Estimated by a model fitted to DFT

BaAg5 (11-21) [P6/mmm]/MgTiO3 (01-12) [R-3] stack by estimated r2SCAN+rVV10 (remark: this method failed a lab check: work of separation) → separation work 0.92 J m⁻²
BaMg2As2 (0001) [P-3m1]/PbSe (111) [Fm-3m] stack by estimated r2SCAN+rVV10 → separation work 0.8 J m⁻²